| formula | symmetry | functional | theoretical density [g/cc] |
|---|---|---|---|
| orthorhombic Sr₂Au₅Rh₄ | Fmmm | ML-DFT-r2SCAN | 11.9 |
| Zr2TaHgF4 | P-6m2 | ML-DFT-r2SCAN | 8.46 |
| orthorhombic Ca₁₁Pd₄Ga₉ | Cmmm | ML-DFT-r2SCAN | 4.46 |
| VIrO5 | Cmc21 | ML-r2SCAN+rVV10 | 6.55 |
| Er | R-3m | ML-DFT-r2SCAN | 9.05 |
| monoclinic Na₂V₄O₁₁ | C2/m | ML-DFT-r2SCAN | 3.32 |
| trigonal SrCa₁₇Ga₁₈Se₁₈S₂₇ | P3m1 | ML-vdW-DF-cx | 3.68 |
| tetragonal GeY₂Ag | P4mm | ML-DFT-r2SCAN | 6.18 |
| monoclinic Ba₆Na₂FO | P2₁/c | ML-DFT-r2SCAN | 3.59 |
| Cu2HgGe2O4 | P2/m | ML-r2SCAN+rVV10 | 6.71 |
| tetragonal MgGaO₃ | P4/mbm | ML-r2SCAN+U | 4.29 |
| triclinic Ca₂Pt₄Zn₃Al | P1 | ML-DFT-r2SCAN | 9.7 |